* film of Fe(110) on TiO2-terminated BaTiO₃(001): ML-r²SCAN+rVV10 (remark: this method failed a lab check) reversible work per unit area to separate the interface into two free surfaces 2.23 J m⁻²
* film of Pt(111) on CoSi(110): ML-r²SCAN+rVV10 (remark: this method failed a lab check) reversible work per unit area to separate the interface into two free surfaces 3.94 J m⁻²
* AgMg(110) on RuO2(100) (rutile structure): ML-r²SCAN+rVV10 (remark: this method failed a lab check) reversible work per unit area to separate the interface into two free surfaces 2.79 J m⁻²
* film of Os(0001) on AlN(112̄0): ML-r²SCAN+rVV10 (remark: this method failed a lab check) reversible work per unit area to separate the interface into two free surfaces 2.43 J m⁻²